Estimates, from a fitted model

Columns: ML-estimated enthalpy of formation [eV atom⁻¹]; ML-estimated hardness H [HV]
HfSn2.06Zn0.94 (space group Pm-3m) | -0.32 251
FeGdS3 | -1.45 312
Hf0.99Zr0.01N0.964 | -1.94 2345
AgZrSN | -1.16 409
Mg1.24Al1.76O4 | -3.37 1304
Ba2CuO3 | -2.25 510
K4La6O11 | -3.09 410
BeIn2O4 | -2.22 947